Surrogate-model predictions

crystal, method, remark, ideal work of separation [J/m²]
Pt(001)/monoclinic tungsten trioxide-structured WO3(−101), surrogate r²SCAN+rVV10, this method failed a lab check: a work of adhesion's change between two substrates, 0.63